Surrogate-model predictions

The Te_O–K_i center in monoclinic HfO2 was studied in ML-predicted HSE06, where its binding energy Eb (Te_O[2−] + K_i[+] -> (Te_O–K_i)[−], energy cost of separating the pair) equals 1 eV.